Machine-learning estimates, not calculations

Calculations on orthorhombic BaPd(111) deposited on hexagonal MoP(101̄0) with estimated r2SCAN+rVV10 yield a separation work of 2.15 J/m². Calculations on cubic ZrRu(100) deposited on rhombohedral NiS(112̄0) with estimated r2SCAN+rVV10 yield a separation work of 3.51 J/m². Calculations on hexagonal WC(101̄0) deposited on NiAs-type RhTe(101̄0) with estimated r2SCAN+rVV10 yield a separation work of 2.16 J/m². Calculations on Pm-3m SrMg(110) on Fm-3m Au(111) with estimated r2SCAN+rVV10 yield a separation work of 2.53 J/m². With estimated r2SCAN+rVV10, we obtain for tetragonal Mn₂Au(110) deposited on Fe2P-type Pd₂Si(112̄1) a separation work of 2.7 J/m². With estimated r2SCAN+rVV10, we obtain for Pm-3m LuMg(111) on P63/mmc InSe(0001) (remark: this method failed a lab check: work of separation) a separation work of 2.24 J/m². Calculations on SiO₂(001) (I4̄2d) deposited on tetragonal ZnGa₂Se₄(100) with estimated r2SCAN+rVV10 yield a separation work of 1.02 J/m². Calculations on orthorhombic FeAl₃Si₂(001) deposited on rock-salt NbN(100) with estimated r2SCAN+rVV10 yield a separation work of 2.47 J/m². Calculations on tetragonal MnAl(001) deposited on cubic SrMg(100) with estimated r2SCAN+rVV10 yield a separation work of 2.21 J/m². With estimated r2SCAN+rVV10, we obtain for P63/mmc Co(10-11) on Pnma Ni2Ge(101) a separation work of 4.12 J/m². Calculations on β-DyH₂(111) deposited on monoclinic Ir₄Si₅(101̄) with estimated r2SCAN+rVV10 yield a separation work of 2.51 J/m². Calculations on hexagonal BaAg₅(0001) deposited on trigonal TiS₂(0001) with estimated r2SCAN+rVV10 (remark: this method failed a lab check: work of separation) yield a separation work of 1.51 J/m². Calculations on body-centered cubic Li(111) deposited on hexagonal Hf(101̄1) with estimated r2SCAN+rVV10 yield a separation work of 1.85 J/m². Calculations on tetragonal Nb₃B₂(110) deposited on cubic HoTl(110) with estimated r2SCAN+rVV10 yield a separation work of 3.24 J/m². Calculations on TiAl-terminated Ti₃AlC(001) with a Re(0001) overlayer with estimated r2SCAN+rVV10 (remark: this method has passed no lab check, and failed one on pairs that react) yield an ideal work of separation (W_sep) of 4.02 J/m². With estimated r2SCAN+rVV10, we obtain for orthorhombic V₆Si₅(110) deposited on orthorhombic Li₂PdO₂(001) (remark: this method failed a lab check: work of separation) a separation work of 1.18 J/m².